Estimates, from a fitted model

compound | ML-estimated band gap [eV]
Bi1.32Sb0.68Te3: 0.15
In1.97Sn0.03O3: 3.47
Sr0.94Ca0.06AlSiH: 0.61
Hg0.9Be0.1S: 1.27
RbNd0.99B0.01O2: 4.67
NdH2Br: 2.71
Ag2AlInO4: 2.57
As2CeS7Tl2: 1.85